Estimated by a model fitted to DFT

surrogate HSE06 predicts that S migration by the interstitial mechanism in GaP (F-43m) (zinc-blende, charge +2) has a migration enthalpy of 1.51 eV.
ML-estimated HSE06 predicts that mobile interstitial Ti in charge state 0 in wurtzite ZnO has a rate-limiting migration barrier of 1.22 eV.
surrogate HSE06 gives Ag on Ga's site next to Cd on Ga's site in beta-Ga2O3 a binding energy (positive if they attract) (Ag_Ga(0) + Cd_Ga(0) → Ag_Ga–Cd_Ga(0)) of 0.47 eV.
ML-predicted HSE06 gives the Li_Hf substitutional defect directly beside the O interstitial in monoclinic HfO2 a binding energy of the -5 complex of -0.7 eV.
ML-HSE06 gives a nearest-neighbor pair of a vacancy on the C site and As on the C site in 3C-SiC a binding energy of the neutral pair of 1.21 eV.
ML-predicted HSE06 predicts that Al substituting for Ga paired with Sr in place of one Ga atom in wurtzite GaN (P63mc) has a complex binding energy with E_F at mid-gap of 0.08 eV.
ML-HSE06 gives Ga on Al's site next to interstitial Na in alpha-Al2O3 (R-3c) a binding energy (attraction positive) for Ga_Al(-2) + Na_i(+1) → Ga_Al–Na_i(-1) of 1.65 eV.
ML-HSE06 predicts that a complex of a Li interstitial and an extra, interstitial Na atom in silicon has a binding energy for all-neutral constituents of 0 eV.
surrogate HSE06 gives a nearest-neighbor pair of interstitial chromium and substitutional phosphorus on the carbon sublattice in C (Fd-3m) a Fermi-level-dependent binding energy at the conduction band's bottom of 2.84 eV.
ML-predicted HSE06 gives a vacant Ge site and Li substituting for Ge on neighbouring sites in α-quartz GeO2 (P3121) (remark: shallow levels aren't counted) a thermodynamic +1/0 level above the valence band of 1.61 eV.
ML-predicted HSE06 gives Li on the Sn site paired with a H atom at an interstitial site in rutile SnO2 an equilibrium binding energy at the valence band's top of 0.57 eV.
ML-estimated r2SCAN predicts that Se migration by the vacancy mechanism in Ge (Fd-3m) (diamond-cubic, on Ge's site, paired with a vacancy of Ge, charge +1) has a kinetic barrier to long-range diffusion of 1.4 eV.
surrogate r2SCAN gives Cu migration by the vacancy mechanism in ZnTe (F-43m) (zinc-blende, on Zn's site, paired with a vacancy of Zn, charge -1) a kinetic barrier to long-range diffusion of 1.36 eV.
estimated HSE06 gives interstitial Cl and La occupying one Al site on neighbouring sites in wurtzite AlN a fixed-charge binding energy for La_Al(0) + Cl_i(+1) → La_Al–Cl_i(+1) of 0.54 eV.
estimated HSE06 predicts that Ge on W's site next to Ta on W's site in tungstenite (WS2) (P63/mmc) has a defect-pair binding energy for Ge_W(-1) + Ta_W(-1) → Ge_W–Ta_W(-2) of -0.51 eV.
ML-HSE06 gives Mg on B's site next to Sr on B's site in h-BN (remark: shallow levels aren't counted) a E(+1/0) − E_VBM of 1.38 eV.